Surrogate-model predictions

{"compound": "4H-SiC", "space_group": "P63mc", "system": "nearest-neighbour configuration of substitutional Ti on the Si site and the K-on-Si substitution", "method": "ML-predicted HSE06", "remark": "shallow levels aren't counted", "E(-1/-2) − E_VBM [eV]": 1.8}